- Rh host with Li solute at T = 600 K: ML-DFT (r2SCAN) free energy of solute segregation to grain boundaries -0.28 eV
- Au3Cs2F12Li (R-3), (10-11) facet: ML-DFT (r2SCAN) ionization energy 7.46 eV
- AlGa2Rh (P-1): ML-DFT (r2SCAN) E_form -0.51 eV/atom
- YbFeGe (C2/m): ML-DFT (PBEsol) bulk resistivity at room temperature 75 μΩ·cm
- SrSnSi3O9 (P-6c2): ML-hybrid DFT (HSE06) high-frequency dielectric constant ε∞ 2.65
- amorphous Ge77Ta18Al5 oxynitride with 34% N: ML-DFT (r2SCAN) (remark: a learned potential made the glass) ΔE_form -1.71 eV/atom
- RhTe/AlN(000-1) Schottky junction: ML-r2SCAN with HSE06 band edges (remark: this method failed a lab check) n-type barrier height 3.54 eV
- Mg2O4Ti (Pnma): ML-r2SCANh static εr 8.5